Estimates for ideal, clean interfaces

Compound & Functional & Remark & Ideal work of separation (W_sep) [J/m2] \\
\hline
PbTiO3(100) [P4mm] on a BaS(100) [Fm-3m] substrate & ML-predicted r2SCAN+rVV10 & - & 0.8 \\
Pt2Ge3(100) [Pnma] on an InSe(0001) [P63/mmc] substrate & ML-predicted r2SCAN+rVV10 & this method failed a lab check: work of separation & 0.79 \\